AlScTeO6 (Pmn21, No. 31) | ML-r2SCAN+U (remark: without LO-TO splitting) | top optical phonon 810 cm-1
LiAlP4O12 (Pbcn) | ML-DFT (r2SCAN) (remark: without LO-TO splitting) | top optical phonon 1372 cm-1
Sr3Ca21Fe16O40 (P2221, No. 17) | ML-DFT (r2SCAN) (remark: without LO-TO splitting) | top optical phonon 651 cm-1
Zr2CoPTe (P4/mmm, No. 123) | ML-r2SCAN+rVV10 (remark: without LO-TO splitting) | top optical phonon 389 cm-1
AgAl3As2Se2 (P-4m2) | ML-r2SCAN+rVV10 (remark: without LO-TO splitting) | top optical phonon 405 cm-1
Nb15O37 (C2/m) | ML-DFT (r2SCAN) (remark: without LO-TO splitting) | top optical phonon 959 cm-1
Zn2VPtSe6 (R3, No. 146) | ML-r2SCAN+U (remark: without LO-TO splitting) | top optical phonon 263 cm-1
Sr2Rh (Fm-3m, No. 225) | ML-DFT (r2SCAN) (remark: without LO-TO splitting) | top optical phonon 131 cm-1
PuCu2Br3 (Cmcm) | ML-r2SCAN+rVV10 (remark: without LO-TO splitting) | top optical phonon 209 cm-1
MgSn5Ge6Ru2 (R3m) | ML-DFT (r2SCAN) (remark: without LO-TO splitting) | top optical phonon 290 cm-1
Sr18Te3Se10S5 (Amm2, No. 38) | ML-r2SCAN+rVV10 (remark: without LO-TO splitting) | top optical phonon 230 cm-1
CaAs2Se4 (Pnnm, No. 58) | ML-DFT (r2SCAN) (remark: without LO-TO splitting) | top optical phonon 265 cm-1